crystal  space group  case  theory  IP [eV]
CuSbS2(110) surface  C2/c  from the bulk band edges  ML-r²SCAN+rVV10  4.99
C3H14N2O11S2U(110) surface  P-1  from the bulk band edges  ML-HSE  8.30
Ba10N5AtBr4  R-3m  (10-11) surface, from the bulk band edges  ML-r²SCAN  2.91
gallium chromium hafnium selenide GaCr3HfSe8  R3m  (11-20) slab, from the bulk band edges  ML-HSE  5.94